Rough figures, taken from calculations and perturbed at random.

Approximate r²SCAN puts the metastable transition level above valence band (+2/+1) for the Ga_i–P_N pair in GaN at 1.1 eV.
For a vacancy of Te next to interstitial H in ZnTe (F-43m) (remark: the host may rearrange around v_Te–H_i(-1); v_Te–H_i can rearrange into a lower defect), approximate HSE06 gives the metastable transition level above valence band (0/-1) as 0.9 eV.
For the metastable transition level above valence band (+2/+1) for the v_O–N_O pair in polar orthorhombic HfO2 (Pca21) (remark: a level of N_O–v_O may be missing), the approximate r²SCAN value is about 0.50 eV.
The approximate HSE06 metastable transition level above valence band (+2/+1) for N on O's site next to a vacancy of Ga in beta-Ga2O3 (C2/m) (remark: N_O–v_Ga(+1) can rearrange into a lower defect; N_O–v_Ga can rearrange into a lower defect) is about 1.72 eV.
The approximate HSE06 result for the metastable transition level above valence band (-1/-2) of the Mg_Hf–Lu_Hf pair in monoclinic HfO2 (remark: the host may rearrange around Lu_Hf–Mg_Hf(-1)) is 2.0 eV.
We consider the Sr_Hf–Si_Hf pair in monoclinic ordered Hf0.5Zr0.5O2 (Pc, ordered alloy structure) (remark: the host may rearrange around Si_Hf–Sr_Hf(0)), for which the approximate r²SCAN metastable transition level above valence band (0/-1) is 1.42 eV.
For the O_i–Zr_Hf pair in m-HfO2, the approximate PBE0 metastable transition level above valence band (+2/+1) is about 1.39 eV.
Approximate HSE06 metastable transition level above valence band (-1/-2) for Na on Sr's site next to Na on Sr's site in tetragonal SrTiO3 (I4/mcm) (remark: sensitive to the host's soft mode; the perfect host can distort, which the reference lacks): -0.14 eV.
Q: What is the approximate HSE06 metastable transition level above valence band (-1/-2) for the F_i–Al_Si pair in 4H-SiC (P63mc)? A: 0.9 eV.
Property: metastable transition level above valence band (+1/0); system: the H_i–O_C pair in 4H-SiC (P63mc); approximate HSE06 value: 2.95 eV.
For the Si_La–Al_La pair in A-type La2O3, the approximate HSE06 metastable transition level above valence band (0/-1) is 3.74 eV.
For C on O's site next to Mg on Hf's site in HfO2 (Pca21), the metastable transition level above valence band (+3/+2) expected from approximate r²SCAN is 0.7 eV.
Our approximate r²SCAN estimate of the metastable transition level above valence band (-2/-3) for the point defect F_O in wurtzite BeO (remark: some electrons of F_O(-3) may be the host's own) is 7.47 eV.
According to approximate r²SCAN, the metastable transition level above valence band (-1/-2) for the point defect Ta_Hf in monoclinic ordered Hf0.5Zr0.5O2 (Pc, ordered alloy structure) equals 4.4 eV.
Note on the O_i–P_Si pair in beta-Si3N4 (P63/m) (remark: the host may rearrange around P_Si–O_i(-3)): metastable transition level above valence band (-2/-3) with approximate r²SCAN is 2.9 eV.
With the approximate HSE06 functional, the metastable transition level above valence band (0/-1) for the Sr_Zr–Sr_Zr pair in monoclinic ZrO2 (remark: the host may rearrange around Sr_Zr–Sr_Zr(0)) works out to about 1.78 eV.
In the approximate HSE06 description of the Si_C–Mg_Si pair in 4H-SiC (P63mc), the metastable transition level above valence band (+1/0) is about 0.79 eV.
